We used a machine-learned model to estimate what the named method would give for every value below; these are not calculations or measurements. Some random noise has been added.

In this work, the defect-pair binding energy for the N_S substitutional defect immediately neighbouring Cu on the W sublattice in monolayer WS2 (remark: all defects neutral) at the ML-HSE06 level is about 0.3 eV.
For interstitial vanadium as a nearest neighbour of one P atom in place of a host Ge atom in GeO2 (P3121), the ML-HSE06 binding energy (drop in energy from two distant neutral defects to one neutral pair) is 0.7 eV.
ML-HSE06 predicts the binding energy (neutral pair relative to its separate neutral parts, positive if bound) for Se at a site normally held by N directly beside the Sc interstitial in GaN to be 0.13 eV.
We report the ML-HSE06 defect binding energy (pair and separate parts all uncharged, positive means bound) for Cd substituting for Te and one Ga atom in place of a host Te atom in adjacent positions in the monolayer MoTe2 lattice as 0.6 eV.
Using ML-HSE06, we find that the binding energy (energy released when two neutral defects form a neutral pair) for an extra B atom between lattice sites as a nearest neighbour of C substituting for Sn in SnO is 2.36 eV.
Within the ML-HSE06 approximation, the pairing energy (isolated neutral defects minus neutral pair, positive if bound) for Mo at a site normally held by Al as a nearest neighbour of the P-on-O substitution in θ-Al2O3 takes the value 2.0 eV.
The ML-HSE06 result for the pair stabilization energy (energy saved by combining two neutral defects into a neutral complex) of the Fe_i defect taken up by a vacancy on the P sublattice in zinc-blende InP is 2.1 eV.
